Predictions of a model fitted to DFT for possibly hypothetical materials (not simulated directly):

formula & symmetry & theory & shear modulus of elasticity [GPa] \\
\hline
Fe$_2$Ni$_2$SiAs$_2$ & I4/m, #87 & ML-r2SCAN & 50 \\
AlTi2O6 & P321 & ML-r2SCAN & 95 \\